At the ML-r2SCAN+rVV10 with HSE06 band edges level, Cr(110) on YF3(111) (β-YF3 structure) shows an n-type Schottky barrier of 3.5 eV. According to ML-r2SCAN+rVV10 with HSE06 band edges, a Mo$_{\mathrm{Te}}$ center in Ag1 Bi1 Ge5 S8 Te4 (P1, #1) (remark: further charges may be stable) has a transition level ε(+1/0) measured from the VBM of 0.7 eV. At the ML-r2SCAN+rVV10 level, amorphous Si65B35 oxynitride with 45% N (remark: a learned potential made the glass) shows a mass density of 2.4 g/cm^3. According to ML-r2SCAN, a Ba4 Ga4 Pd1(1 0 1) slab (P4$_{2}$/nmc, #137) has a surface energy per unit area of 0.5 J/m2. According to ML-r2SCAN+rVV10 with HSE06 band edges, Fm-3m Rh(110) on Pnma Ca3SiO(001) (remark: this method failed a lab check) has an n-type Schottky barrier of 0.8 eV. According to ML-r2SCAN with HSE06's shift, amorphous bismuth-silicon-sulfur (60 at.% Bi, 16 at.% Si and 24 at.% S) (remark: a learned potential made the glass; this method failed a lab check) has an estimated optical gap E$_{opt}$ from Tauc extrapolation of 0.7 eV. At the ML-r2SCAN+rVV10 level, a film of cubic TaIr$_{3}$ (111) on hexagonal Ru (0001) (remark: this method failed a lab check) shows a work of separation of 6.1 J/m2. According to an ML model of a dielectric-dependent hybrid+SOC, the PbTiO3/BiY0.5Al0.5O3 interface, (001) orientation, at the in-plane lattice constant of SrTiO3 (remark: this method failed a lab check) has a conduction band discontinuity ΔE$_{c}$ (positive if higher in BiAl$_{0.5}$Y$_{0.5}$O$_{3}$) of 0.6 eV.